Every entry in this file is a machine-learned estimate of what the listed functional would return, not a calculated or measured result. Some random noise has been added.

The entry for Bi on S's site next to Cl on S's site in zinc-blende ZnS (F-43m) records the ML-predicted DFT-HSE06 binding energy (positive if they attract) (between neutral defects) as 2.7 eV.
Next is the Ti-F pair (Ti$_\text{Ga}$–F$_\text{i}$) in zinc blende gallium(III) arsenide, where ML-predicted DFT-HSE06 puts the pair binding energy (positive means attraction) for neutral defects at about 2.1 eV.
With exchange and correlation described by ML-predicted DFT-HSE06, the complex binding energy (energy released on pairing) for neutral defects for Ti on Zn's site next to interstitial Zn in wurtzite ZnO (P63mc) is 0.0 eV.
Based on ML-predicted DFT-HSE06, the binding energy (positive if they attract) (between neutral defects) for Mo on Al's site next to interstitial B in wurtzite AlN (P63mc) is estimated at 1.5 eV.
ML-predicted DFT-HSE06 predicts the pairing energy for neutral pair from neutral constituents (isolated defects minus complex) for a nearest-neighbor Y$_{\mathrm{Si}}$–Br$_{\mathrm{C}}$ pair in 4H-SiC to be 3.1 eV.
The predicted pair binding energy (neutral defects, energy cost of separating the pair) for a P(Ti)-H(i) pair in anatase (TiO2), using ML-predicted DFT-HSE06, is 1.05 eV.
In the ML-predicted DFT-HSE06 description of the Fe-Re pair (Fe_i–Re_Cd) in CdTe (cadmium telluride), the complex binding energy (> 0 is attractive) for neutral defects is 2.5 eV.
We report the ML-predicted DFT-HSE06 association energy for neutral defects (isolated defects minus complex) for the (Bi_S–Cu_i) defect complex in 2H-molybdenum disulfide (P6_3/mmc, #194) as 0.7 eV.
For the pair binding energy (> 0 is attractive) for neutral pair from neutral constituents of the Si_O–Re_Al center in θ-alumina (C2/m, #12), ML-predicted DFT-HSE06 yields 1.8 eV.
